Approximate values: calculated results with some random noise added.

The E_bind (positive if bound) for neutral pair from neutral constituents obtained with approximate HSE06 for Ti on Si's site next to interstitial N in 4H-SiC (P63mc) (remark: Ti_Si–N_i can rearrange into a lower defect; N_i can rearrange into a lower defect) is about 1.1 eV.
The approximate HSE06 + spin-orbit coupling prediction for the ΔSBH for electrons of a-Ni₀.₅₀Si₀.₅₀/Si (contact sample 4, dopant: As_Si, plane 3, site 3, NN: 4 Si) is -0.71 eV.
Q: What is the approximate r2SCAN CBM of GaP relative to Si for the heterojunction formed by GaP on (001)-oriented Si? A: about 0.61 eV.
Approximate r2SCAN predicts the metastable (3-/2-) CTL above the VBM for the (F_O + P_Si) complex in zircon (ZrSiO₄) to be about 5.44 eV.
What does approximate HSE06 give for the 3D migration barrier of migration of the Br interstitial in rock-salt magnesia (charge state +1) (remark: The lowest form's or the saddle's largest moves, in the smaller cell and then in HSE06, add up to over 0.8 Å, so HSE06's value is less sure)? 2.21 eV.
System: Si in place of Ga or In at the interface of In0.25Ga0.75As on GaAs(001) (0.78×10¹⁴ per cm²); functional: approximate r2SCAN; segregation energy E_seg from the In₀.₂₅Ga₀.₇₅As interior: about 0.10 eV.
The approximate r2SCAN functional places the migration energy in the (0 0 1) plane for migration of the Sc_Y–V_Y pair in rhombohedral yttrium oxyfluoride (charge state -3) at about 3.13 eV.
